1L BiOI in contact with Tl (10-10) was studied in ML-r2SCAN+rVV10 with HSE06 band edges (remark: this method failed a lab check), where its E_c − E_F at the interface equals -0.5 eV.